Estimates for ideal, clean interfaces

ML-r2SCAN+rVV10 run on film of K2Pt (111) (Fm-3m) on SnS (100) (Pnma) finished: work of separation W_sep = 0.5 J/m^2
ML-r2SCAN+rVV10 run on film of IrSi (010) (Pnma) on SrAs (10-10) (P-62m) (remark: this method failed a lab check: work of separation) finished: work of separation W_sep = 2.03 J/m^2
ML-r2SCAN+rVV10 run on film of Hf (0001) (P63/mmc) on InI (010) (Cmcm) (remark: this method failed a lab check: work of separation) finished: work of separation W_sep = 1.64 J/m^2
ML-r2SCAN+rVV10 run on Pnma NiGe(101) on P63/mmc Ti(0001) finished: work of separation W_sep = 4.26 J/m^2
ML-r2SCAN+rVV10 run on film of ScTe (10-10) (P63/mmc) on BaCu2S2 (101) (Pnma) (remark: this method failed a lab check: work of separation) finished: work of separation W_sep = 1.09 J/m^2
ML-r2SCAN+rVV10 run on film of MgRh2O4 (110) (Fd-3m) on SrAs (10-10) (P-62m) finished: work of separation W_sep = 3.44 J/m^2
ML-r2SCAN+rVV10 run on film of VIr3 (111) (Pm-3m) on TaP (001) (I41md) finished: work of separation W_sep = 5.69 J/m^2
ML-r2SCAN+rVV10 run on film of Ti2C (111) (Fd-3m) on Nd2O3 (0001) (P-3m1) (remark: this method failed a lab check: work of separation) finished: work of separation W_sep = 2.53 J/m^2